According to ML-r2SCAN, FeAg9OF10 in R-3m has an interband ε2 at 3 eV of 2.2.
At the ML-r2SCAN+rVV10 level, TiPtO4 in Pa-3 shows a net magnetization of 0.00 Bohr magnetons per atom.